Values estimated by a neural network for known or invented materials (not first-principles results).

ML-r2SCAN run on CuNi2Y6 (Immm) finished: interband part of Im ε(ω) at a photon energy of 5 eV = 5.08
ML-r2SCAN+rVV10 run on Ge8Te3AuSe (R-3m) finished: solar absorptance α_s (opaque) = 42.6 %